Within ML-r2SCAN+rVV10, InGa4S5 (space group Pnnm) is found to have a mean lattice thermal conductivity with one isotope of each element at 300 K by the Boltzmann equation in r2SCAN of 7 W/(m K).

Within ML-r2SCAN meta-GGA, a neutral O vacancy in Li2Pt3O4 (space group Immm) (O-rich) is found to have a defect formation energy of 2.8 eV.

Within ML-HSE06 hybrid DFT, GaInBa2O5 (space group Imma) is found to have a predicted band gap of 2.8 eV.

Within ML-r2SCAN+rVV10, GaBiS3 (space group Pm) is found to have a shear modulus of 16 GPa.

Within ML-HSE06 + SOC, an In0.5625Al0.25Ga0.1875As/In0.5625Ga0.4375As0.8125P0.1875 heterostructure, strained to In0.4375Ga0.5625As (001) (remark: this method failed a lab check) is found to have a hole barrier from the first layer into the second of 0.0 eV.

barium metatantalate(1 1 0) surface (space group P4/mmm) was studied in ML-r2SCAN meta-GGA, where its ionization energy equals 6.4 eV.

Sr2LuNbO6 (space group Fm-3m) was studied in ML-r2SCAN meta-GGA, where its energy of formation equals -3.4 eV/atom.

Within ML-HSE06 hybrid DFT, Gd2Cu2Sr3O5S2(3 0 1) surface (space group I4/mmm) (from the bulk band edges) is found to have an ionization energy of 4.0 eV.

amorphous Ge29Sb18Al42Se11 was studied in ML-r2SCAN+rVV10 (remark: a learned potential made the glass), where its formation energy equals -0.2 eV/atom.

Hf2Ti8CN5 (space group P42/mnm) was studied in ML-r2SCAN meta-GGA, where its predicted band gap equals 0.0 eV.

An isolated Zn solute atom in gold was studied in ML-r2SCAN meta-GGA, where its heat of solution from its element equals -0.5 eV.

Within ML-r2SCAN meta-GGA, an amorphous SiO2/HfO2 gate stack with 75% V–25% Ag oxide dipole layer (remark: a learned potential made the glass; this method failed a lab check; the HfO2 is largely crystalline) is found to have a threshold shift of -0.43 V.

Within ML-r2SCAN+rVV10 with HSE06 band edges, CuZn(110) on Hf-ended SrHfO3(010) (orthorhombic perovskite structure) is found to have an electron barrier of 2.6 eV.

TaTe4Cl in bilayer form was studied in ML-r2SCAN+rVV10 (remark: this method failed a lab check), where its work of separation equals 0.31 J/m².

Within ML-r2SCAN meta-GGA, lithium trisulfide (space group C2/c) is found to have an energy of formation of -0.8 eV/atom.

InGa2Co(1 0 0) surface (space group P4/m) was studied in ML-r2SCAN meta-GGA, where its work function equals 4.2 eV.